These calculated values have been blurred a little, so none is exact

According to approximate r2SCAN, migration of the silicon interstitial in zinc-blende GaSb (F-43m) (charge state 0) has a barrier to long-range migration in three dimensions of 0.31 eV. According to approximate HSE06, boron-vacancy-assisted migration of boron-site scandium in zinc-blende BAs (F-43m) (charge state -3) has a barrier to long-range migration in three dimensions of 4.09 eV. According to approximate r2SCAN, migration of the chlorine interstitial in zircon-type HfSiO4 (I4_1/amd) (charge state -1) (remark: In r2SCAN a form with the displaced host atom further from the guest, or the host further rearranged, lies up to 0.6 eV below the lowest compact form) has a ΔE_m ([0 0 1] direction) of 0.17 eV. According to approximate r2SCAN, migration of the germanium interstitial in bixbyite In2O3 (Ia-3) (charge state +2) has a barrier to long-range migration in three dimensions of 0.66 eV. According to approximate HSE06, migration of the arsenic interstitial in bixbyite Sc2O3 (Ia-3) (charge state +5) (remark: r2SCAN's barrier changed by -0.57 eV from the smaller supercell to the larger, so it may not be converged in the cell's size) has a barrier to long-range migration in three dimensions of 1.65 eV. At the approximate r2SCAN level, gold-vacancy-assisted migration of gold-site silver in fcc Au (Fm-3m) shows a barrier to long-range migration in three dimensions of 0.33 eV. At the approximate r2SCAN level, Sn migration by the interstitial mechanism in SiC (F-43m) (3C, charge +4) shows a barrier to long-range migration in three dimensions of 4.95 eV. At the approximate r2SCAN level, silicon-vacancy-assisted migration of silicon-site tin in diamond-cubic Si (Fd-3m) (charge state 0) (remark: In r2SCAN, at the lowest form, the triplet lies only +0.04 eV from the closed shell before it relaxes, and it has a path only in the smaller cell) shows a barrier to long-range migration in three dimensions of 1.02 eV. According to approximate HSE06, migration of the tin interstitial in rhombohedral LiTaO3 (R3c) (charge state +2) has a barrier to long-range migration in three dimensions of 3.94 eV. At the approximate HSE06 level, Na migration by the interstitial mechanism in GeO2 (P42/mnm) (rutile, charge +1) shows a ΔE_m ([0 0 1] direction) of 0.31 eV. At the approximate r2SCAN level, Fe migration by the interstitial mechanism in ZrO2 (P21/c) (monoclinic, charge +3, unpaired electrons: 3) (remark: If the spin changes on the way, to 5 unpaired electrons, the barrier in r2SCAN could be as low as 2.87 eV; If the spin changes on the way, to 5 unpaired electrons, the barrier in HSE06 could be as low as 2.59 eV) shows a ΔE_m ([1 0 1] direction) of 3.19 eV. According to approximate HSE06, Co migration by the interstitial mechanism in BN (P63/mmc) (hexagonal, charge 0, unpaired electrons: 1) has an E_mig within the (0 0 1) plane of 0.03 eV. At the approximate r2SCAN level, migration of the helium interstitial in wurtzite ZnO (P6_3mc) (charge state 0) shows a ΔE_m ([0 0 1] direction) of 0.66 eV. At the approximate r2SCAN level, migration of the vanadium interstitial in rhombohedral LaAlO3 (R-3c) (charge state +2, unpaired electrons: 3) shows a ΔE_m ([1 2 -1] direction) of 1.47 eV. According to approximate r2SCAN, Zn migration by the interstitial mechanism in GaP (F-43m) (zinc-blende, charge 0) has a barrier to long-range migration in three dimensions of 0.59 eV. According to approximate r2SCAN, Au migration by the vacancy mechanism in CoSi2 (Fm-3m) (fluorite-type, on Co's site, paired with a vacancy of Co) has a barrier to long-range migration in three dimensions of 2.52 eV. According to approximate HSE06, migration of the argon interstitial in zinc-blende ZnSe (F-43m) (charge state 0) has a barrier to long-range migration in three dimensions of 0.58 eV. According to approximate r2SCAN, W migration by the interstitial mechanism in SiGe (F-43m) (ordered zinc-blende, charge 0) (remark: At the highest saddle the closed shell isn't the lowest electronic state; If the spin changes on the way, to 2 unpaired electrons, the barrier in r2SCAN could be as low as 2.16 eV; If the spin changes on the way, to 2 unpaired electrons, the barrier in HSE06 could be as low as 2.18 eV; If the spin changes on the way, to 4 unpaired electrons, the barrier in r2SCAN in the smaller cell could be as low as 2.20 eV) has a barrier to long-range migration in three dimensions of 2.21 eV. According to approximate r2SCAN, yttrium-vacancy-assisted migration of yttrium-site silicon in bixbyite Y2O3 (Ia-3) (charge state -2) has a barrier to long-range migration in three dimensions of 2.45 eV. At the approximate r2SCAN level, migration of the iron interstitial in rutile TiO2 (P4_2/mnm) (charge state +3, unpaired electrons: 3) (remark: The test that the top is a first-order saddle didn't settle; If the spin changes on the way, to 5 unpaired electrons, the barrier in r2SCAN could be as low as 0.20 eV; In HSE06 the form with 5 unpaired electrons is 0.30 eV lower, and its own barrier is 0.24 eV) shows a ΔE_m ([0 0 1] direction) of 0.78 eV. At the approximate r2SCAN level, silver-vacancy-assisted migration of silver-site gold in fcc Ag (Fm-3m) shows a barrier to long-range migration in three dimensions of 0.86 eV. According to approximate HSE06, migration of the ruthenium interstitial in zircon-type ZrSiO4 (I4_1/amd) (charge state +1, unpaired electrons: 1) (remark: If the spin changes on the way, to 3 unpaired electrons, the barrier in r2SCAN could be as low as 1.00 eV; If the spin changes on the way, to 3 unpaired electrons, the barrier in HSE06 could be as low as 1.02 eV) has an energy barrier for migration in at least the [0 0 1] direction of 2.02 eV. According to approximate HSE06, migration of the silicon interstitial in polar orthorhombic HfO2 (Pca2_1) (charge state 0) has a ΔE_m ([0 0 1] direction) of 1.23 eV.